At the ML-r2SCAN+rVV10 with HSE06 band edges level, monoclinic ZrO2(110)/MgAs4(103) shows a CBM of ZrO2 relative to MgAs4 of 0.80 eV.
At the ML-r2SCAN+rVV10 with HSE06 band edges level, CaIn2P2(10-10)/CaBr2(010) shows a CBM of CaIn2P2 relative to CaBr2 of -0.81 eV.
According to ML-r2SCAN+rVV10 with HSE06 band edges, Al4CO4(010)/BaTi2O5(10-1) has a CBM of Al4CO4 relative to BaTi2O5 of 1.49 eV.
At the ML-r2SCAN+rVV10 with HSE06 band edges level, P63mc GaN(11-20) on Cm ScAl3N4(010) [wurtzite (11-20)] shows a CBM of GaN relative to ScAl3N4 of -1.15 eV.
According to ML-r2SCAN+rVV10 with HSE06 band edges, cubic ZnS(100)/Ca2V2O7(101) has a CBM of ZnS relative to Ca2V2O7 of 1.21 eV.
At the ML-r2SCAN+rVV10 with HSE06 band edges level, GaP(110)/LaBO3(101) shows a CBM of GaP relative to LaBO3 of -1.85 eV.
At the ML-r2SCAN+rVV10 with HSE06 band edges level, RbCl(100)/ScNiBi(110) shows a CBM of RbCl relative to ScNiBi of 0.45 eV.
At the ML-r2SCAN+rVV10 with HSE06 band edges level, Mg3NF3(100)/SnS2(0001) shows a CBM of Mg3NF3 relative to SnS2 of 4.01 eV.
At the ML-r2SCAN+rVV10 with HSE06 band edges level, F-43m BeS(110) on R-3c InF3(11-20) shows a CBM of BeS relative to InF3 of 1.76 eV.
According to ML-r2SCAN+rVV10 with HSE06 band edges, KMgF3(100)/Bi2MgO6(110) has a CBM of KMgF3 relative to Bi2MgO6 of 5.98 eV.
At the ML-r2SCAN+rVV10 with HSE06 band edges level, P-3m1 CaMg2As2(10-11) on Fm-3m ZrO2(111) shows a CBM of CaMg2As2 relative to ZrO2 of 0.59 eV.
At the ML-r2SCAN+rVV10 with HSE06 band edges level, MgSe(100)/MgTa2O6(100) shows a CBM of MgSe relative to MgTa2O6 of 0.81 eV.
At the ML-r2SCAN+rVV10 with HSE06 band edges level, F-43m BAs(111)A on P-1 In4Sn3O12(100), fit 2 shows a CBM of BAs relative to In4Sn3O12 of 1.97 eV.
According to ML-r2SCAN+rVV10 with HSE06 band edges, hexagonal GaN(11-20)/V2O5(001) has a CBM of GaN relative to V2O5 of 2.26 eV.
According to ML-r2SCAN+rVV10 with HSE06 band edges, Pnma Sr3GeO(100) on Fd-3m Ge(100) has a CBM of Sr3GeO relative to Ge of -0.11 eV.
According to ML-r2SCAN+rVV10 with HSE06 band edges, ZnO(10-10)/Ga2Se3(010) has a CBM of ZnO relative to Ga2Se3 of -0.93 eV.
At the ML-r2SCAN+rVV10 with HSE06 band edges level, RbO(001)/OsSi(110) shows a CBM of RbO relative to OsSi of 2.09 eV.
According to ML-r2SCAN+rVV10 with HSE06 band edges, ZnTe(110)/LiO(0001) has a CBM of ZnTe relative to LiO of -2.69 eV.
According to ML-r2SCAN+rVV10 with HSE06 band edges, Ge(100)/TeO3(0001), coincidence cell 3 has a CBM of Ge relative to TeO3 of 0.54 eV.
At the ML-r2SCAN+rVV10 with HSE06 band edges level, BaZrO3(100)/CdP2(100) shows a CBM of BaZrO3 relative to CdP2 of 0.46 eV.
According to ML-r2SCAN+rVV10 with HSE06 band edges, AlP(100)/Cu2ZnGeSe4(001) has a CBM of AlP relative to Cu2ZnGeSe4 of 1.48 eV.
According to ML-r2SCAN+rVV10 with HSE06 band edges, BaS(100)/BaMg2Bi2(10-11) has a CBM of BaS relative to BaMg2Bi2 of -0.11 eV.
According to ML-r2SCAN+rVV10 with HSE06 band edges, I4/mmm K2MgH4(001) on I-42d CuPN2(100), fit 3 has a CBM of K2MgH4 relative to CuPN2 of 0.40 eV.
At the ML-r2SCAN+rVV10 with HSE06 band edges level, SnF4(001)/LiZnP(110) shows a CBM of SnF4 relative to LiZnP of -1.76 eV.